Estimates, from a fitted model

For each compound: ML-estimated Young's modulus [GPa]; ML-estimated volume per atom [Å³/atom]; ML-estimated thermal conductivity k [W/(m K)]; ML-estimated modulus of compression [GPa]
Ta₀.₃₃Al₀.₂₂Fe₀.₄₀₅Co₀.₀₄₅ 278 13.85 9.3 203
Ti₀.₁V₀.₉C 459 9.40 24.3 275
RhCu 188 12.83 59 191
Cr₆Zr₃Y 110 16.96 7.1 121
cubic ScTi₃C (space group Pm3̄m, no. 221) 179 15.90 16.1 122
Ti0.2Sc0.8B2 460 9.70 60 203
Fe₂Ti₂C₃N 317 9.42 13.6 229
MnSi₀.₉Ge₀.₁ 263 12.11 5.7 162
Sc2Ti2O7 258 11.09 3.24 195
Ti0.91W0.09C 477 10.45 31.0 253
NaSi₀.₇₃Sn₀.₂₇ 30.6 25.5 1.31 24.7
Nd1.95Ca0.05N2.566 149 16.15 2.50 122
monoclinic Fe₂Ge₂O₇ (space group C2/m, no. 12) 162 11.57 7.6 144
CoAgCr 148 13.90 19.5 127
half-Heusler InLiSi 95 20.2 8.4 54
Ni4Ru5Pt 313 12.81 48.4 254
MnC₀.₈₈₂N₀.₀₉₈ 282 9.15 7.8 189
Ti₀.₅₄Ta₀.₂₂V₀.₂₃₂₈Zr₀.₀₀₇₂C 482 10.28 19.4 267
Ni₂Tl 105 14.03 19.2 129
Ti0.24V0.76C 471 9.49 31.5 273
TaPCr₂O₈ 221 11.15 4.44 135
Pd₂AlMg₃ 110 17.28 46.1 90
Cu₂C 153 11.00 25.9 145
AlMo₂C 280 12.98 27.5 209
Ru₄Sb₉.₆₁Sn₂.₃₉ 135 23.0 2.48 103
orthorhombic Ce₂Dy₂Si (space group Cmmm, no. 65) 64 29.3 2.43 45.6
PtAs₂S₇ 42.4 21.6 6.0 25.6
Sc₂Ge₂O₇ 185 12.13 7.2 159
Ti0.79Mo0.21C 486 10.31 27.9 262
TiZnPt2Sb2 123 19.71 3.04 124
Ti₀.₆₅W₀.₃₅C 523 10.26 29.6 297
Ti₀.₅₇V₀.₄₃C 475 9.83 27.2 254